ML-r²SCAN+rVV10 with HSE06 band edges gives a tetragonal CuInS$_2$ (101)/orthorhombic Cs$_2$S$_3$ (110) stack a VBO (CuInS$_2$ − Cs$_2$S$_3$) of -0.27 eV. ML-r²SCAN+rVV10 gives the (010) surface of AgHg2AlTe4 in Pc an ionization potential of 5.30 eV. ML-HSE06+SOC gives Al0.9375Ga0.0625As0.5625P0.4375/GaAs on Al0.875Ga0.125As(001) (remark: this method failed a lab check) a VBO (Al$_{0.9375}$Ga$_{0.0625}$As$_{0.5625}$P$_{0.4375}$ − GaAs) of -0.68 eV. ML-DFT (r2SCAN) predicts that Zr$_3$TiCu$_2$(111) surface in Fd$\bar{3}$m, no. 227 has a specific surface energy of 1.84 J m-2.